Surrogate-model predictions (not first-principles results).

Task: estimate the ML-r2SCAN+rVV10 result for Ca2SnGeTe4 (space group Pm, monoclinic) (remark: without LO-TO splitting).
Answer: highest zone-center phonon frequency 202 cm-1

Task: estimate the ML-r2SCAN+rVV10 result for C32H34N4O2 (space group P-1) (remark: without LO-TO splitting).
Answer: highest zone-center phonon frequency 3249 cm-1

Q: What does ML-r²SCAN give for intermetallic LaGa (space group P42/nmc, tetragonal) (remark: without LO-TO splitting)?
A: The highest zone-center phonon frequency is 168 cm-1.

Q: What does ML-r2SCAN+U give for Li4CoF7 (lithium cobalt fluoride) (space group P1, triclinic) (remark: without LO-TO splitting)?
A: The highest zone-center phonon frequency is 617 cm-1.

Q: What does ML-r²SCAN give for YScAlGaGe2S2 (space group P-1) (remark: without LO-TO splitting)?
A: The highest zone-center phonon frequency is 374 cm-1.

Q: What does ML-r2SCAN+rVV10 give for Ca2Ag2US6 (calcium silver uranium sulfide) (space group C2, monoclinic) (remark: without LO-TO splitting)?
A: The highest zone-center phonon frequency is 352 cm-1.

Q: What does ML-HSE06 give for La3Al2B5O15 (space group R-3m, rhombohedral) (remark: without LO-TO splitting)?
A: The highest zone-center phonon frequency is 1332 cm-1.

Task: estimate the ML-r²SCAN result for K6Si4NiGe4Pt (space group P-1, triclinic) (remark: without LO-TO splitting).
Answer: highest zone-center phonon frequency 455 cm-1

Task: estimate the ML-r²SCAN result for ZnInGaSeS3 (space group P1, triclinic) (remark: without LO-TO splitting).
Answer: highest zone-center phonon frequency 343 cm-1

Q: What does ML-r²SCAN give for CaYNS (space group R3m) (remark: without LO-TO splitting)?
A: The highest zone-center phonon frequency is 460 cm-1.

Task: estimate the ML-r²SCAN result for LiMgAlN2 (lithium magnesium aluminum nitride) (space group F-43m, cubic) (remark: without LO-TO splitting).
Answer: highest zone-center phonon frequency 709 cm-1

Task: estimate the ML-r2SCAN+rVV10 result for Cd2TeS (space group P3m1, trigonal) (remark: without LO-TO splitting).
Answer: highest zone-center phonon frequency 258 cm-1

Q: What does ML-r²SCAN give for TiTa3S2 (titanium tantalum sulfide) (space group P4/nmm, tetragonal) (remark: without LO-TO splitting)?
A: The highest zone-center phonon frequency is 356 cm-1.

Task: estimate the ML-r²SCAN result for AgAsO3 (space group C2/c, monoclinic) (remark: without LO-TO splitting).
Answer: highest zone-center phonon frequency 916 cm-1

Task: estimate the ML-r2SCAN+U result for La2ZnCr2O8(OH)2 (space group P21/c, monoclinic) (remark: without LO-TO splitting).
Answer: highest zone-center phonon frequency 3509 cm-1

Task: estimate the ML-r2SCAN+rVV10 result for intermetallic Ba3Sn2 (space group Fd-3, cubic) (remark: without LO-TO splitting).
Answer: highest zone-center phonon frequency 134 cm-1

Q: What does ML-r²SCAN give for chromium monoantimonide (space group P2, monoclinic) (remark: without LO-TO splitting)?
A: The highest zone-center phonon frequency is 245 cm-1.

Q: What does ML-r2SCAN+rVV10 give for Ba2MnS3 (barium manganese sulfide) (space group Pnma, orthorhombic) (remark: without LO-TO splitting)?
A: The highest zone-center phonon frequency is 314 cm-1.

Task: estimate the ML-HSE06 result for CaCr2O4 (space group I41/amd) (remark: without LO-TO splitting).
Answer: highest zone-center phonon frequency 680 cm-1

Task: estimate the ML-r²SCAN result for Hf6P2AuC3 (space group C2/m, monoclinic) (remark: without LO-TO splitting).
Answer: highest zone-center phonon frequency 580 cm-1

Task: estimate the ML-r2SCAN+U result for YFeSi2O7 (space group C2/m, monoclinic) (remark: without LO-TO splitting).
Answer: highest zone-center phonon frequency 1066 cm-1

Q: What does ML-r2SCAN+U give for InB5O8(OH)2 (space group C2, monoclinic) (remark: without LO-TO splitting)?
A: The highest zone-center phonon frequency is 2471 cm-1.

Q: What does ML-r2SCAN+rVV10 give for Dy2InTe (dysprosium indium telluride) (space group R-3m, rhombohedral) (remark: without LO-TO splitting)?
A: The highest zone-center phonon frequency is 170 cm-1.

Task: estimate the ML-HSE06+D3 result for PdSi2SnP4 (space group I-42m, tetragonal) (remark: without LO-TO splitting).
Answer: highest zone-center phonon frequency 508 cm-1